Surrogate-model predictions

Q: What does surrogate r2SCAN give for the Nb–vacancy pair moving on the Be sublattice in wurtzite beryllia (space group P63mc, No. 186) (charge state +1)?
A: The migration barrier is 2.56 eV.

Q: What does ML-predicted HSE06 give for Li_Sn-In_Sn in cassiterite (stannic oxide) (remark: shallow levels aren't counted)?
A: The acceptor ionization energy (0/−1) is 1.06 eV.

Q: What does surrogate HSE06 give for In on Ga's site next to interstitial Cu in β-Ga2O3 (space group C2/m)?
A: The association energy (In_Ga⁰ + Cu_i⁺¹ ⇌ (In_Ga–Cu_i)⁺¹, > 0 is attractive) is 0.04 eV.

Task: estimate the ML-predicted HSE06 result for Te on O's site next to a vacancy of Hf in HfZrO4 (space group Pc) (an ordered alloy) (remark: shallow levels aren't counted).
Answer: (−2/−4) defect level above the top of the valence band 3.2 eV